Machine-learning estimates, not calculations

According to surrogate r2SCAN+rVV10, I4/mcm Co2B(101) deposited on I4/m Zr5Te4(100) has a work of separation of 2.4 J/m². According to surrogate r2SCAN+rVV10, Ni(111) on a Ti-terminated 211 MAX-type Ti2AlN(0001) substrate (remark: this method has passed no lab check, and failed one on pairs that react) has a work of separation of 5.6 J/m². At the surrogate r2SCAN+rVV10 level, P6_3/mmc LiO(0001) deposited on P2/c InTaO4(010) shows a work of separation of 1 J/m². According to surrogate r2SCAN+rVV10, P2_12_12_1 Ag2SiO3(010) deposited on R-3m KPrTe2(10-14) has a work of separation of 1.4 J/m². At the surrogate r2SCAN+rVV10 level, I4/mcm Nb5Si3(100) deposited on I-42d CuBS2(101) (remark: this method failed a lab check: work of separation) shows a work of separation of 3 J/m². At the surrogate r2SCAN+rVV10 level, P2_13 PdGa(111) deposited on C2/m CuAl(001) shows a work of separation of 3 J/m². At the surrogate r2SCAN+rVV10 level, Fm-3m Au(110) deposited on P6_3/mmc Ti(0001) shows a work of separation of 4.1 J/m². At the surrogate r2SCAN+rVV10 level, Cmcm YGe3(010) on F-43m HfPdSn(100) (remark: this method failed a lab check: work of separation) shows a work of separation of 2.6 J/m². At the surrogate r2SCAN+rVV10 level, R-3 BiI3(0001) deposited on P2_1/c PrCuS2(001) shows a work of separation of 0.3 J/m². According to surrogate r2SCAN+rVV10, Pm-3m TmMg(100) deposited on Pm-3m Cu3Au(111) has a work of separation of 3 J/m². According to surrogate r2SCAN+rVV10, P6/mmm YGa2(0001) deposited on P6_3/mmc Ru(10-10) has a work of separation of 3.7 J/m². According to surrogate r2SCAN+rVV10, Pnma PtSi(101) deposited on Fm-3m Ag(111) has a work of separation of 2.1 J/m². At the surrogate r2SCAN+rVV10 level, R-3m HgIn(01-12) on Ibam V6Si5(010) shows a work of separation of 2 J/m². At the surrogate r2SCAN+rVV10 level, F-43m ZnS(100) deposited on Fm-3m K2SiF6(110) shows a work of separation of 0.3 J/m². At the surrogate r2SCAN+rVV10 level, Fd-3m Bi2Ru2O7(111) deposited on Fm-3m SrCl2(111) (remark: this method failed a lab check: work of separation) shows a work of separation of 0.4 J/m². According to surrogate r2SCAN+rVV10, R-3m NiCl2(0001) on Fm-3m Rb2SnCl6(111) has a work of separation of 0.2 J/m². According to surrogate r2SCAN+rVV10, Pnma LaInO3(100) deposited on P31c Ge3N4(10-10) has a work of separation of 2.1 J/m². At the surrogate r2SCAN+rVV10 level, R-3c Zr3O(10-11) deposited on P2_12_12 Pd7Se4(010) shows a work of separation of 3.9 J/m². According to surrogate r2SCAN+rVV10, Pt(001) on a SiO2(001) (α-cristobalite type) substrate (remark: this method failed a lab check: a work of adhesion's change between two substrates) has a work of separation of 1.8 J/m². At the surrogate r2SCAN+rVV10 level, P4_2/mnm Ti2N(110) deposited on P4/mmm NbRu(111) shows a work of separation of 4.7 J/m². According to surrogate r2SCAN+rVV10, I4/mmm Y2BiO2(001) deposited on I4/mmm MoSi2(001) has a work of separation of 2.7 J/m². According to surrogate r2SCAN+rVV10, Pm-3m NiAl(110) deposited on Fm-3m ZrO2(111) (remark: this method failed a lab check: work of separation) has a work of separation of 0.9 J/m². According to surrogate r2SCAN+rVV10, P6/mmm SrAg5(0001) deposited on P6_3/mmc Ti3Al(0001) has a work of separation of 2.8 J/m². According to surrogate r2SCAN+rVV10, Pnma Cr3C2(100) deposited on Cmcm Sr2Ta2O7(010) (remark: this method failed a lab check: work of separation) has a work of separation of 1.9 J/m². At the surrogate r2SCAN+rVV10 level, Pnma Cr3C2(001) deposited on I-42d CdSiAs2(101) (remark: this method failed a lab check: work of separation) shows a work of separation of 2.1 J/m². At the surrogate r2SCAN+rVV10 level, Pm-3m LuMg(100) deposited on P6_3mc InN(11-20) (remark: this method failed a lab check: work of separation) shows a work of separation of 3.4 J/m². At the surrogate r2SCAN+rVV10 level, I4/mmm Gd2BiO2(103) deposited on Cmcm V2B3(010) shows a work of separation of 2.4 J/m². According to surrogate r2SCAN+rVV10, Fm-3m TiC(100) on Pmn21 Cu3PSe4(010) (remark: this method failed a lab check: work of separation) has a work of separation of 1 J/m². According to surrogate r2SCAN+rVV10, Pbcn Mo2C(101) on P63/mmc Pm(0001) has a work of separation of 3.5 J/m². According to surrogate r2SCAN+rVV10, P21212 Pd7Se4(100) on Fm-3m Rh(100) has a work of separation of 3.1 J/m². At the surrogate r2SCAN+rVV10 level, P63/mmc Hf3Al3C5(0001) on R-3m NaErS2(0001) (remark: this method failed a lab check: work of separation) shows a work of separation of 0.8 J/m². According to surrogate r2SCAN+rVV10, Cmcm Pd3Te2(010) deposited on Fm-3m Al(110) has a work of separation of 2.7 J/m².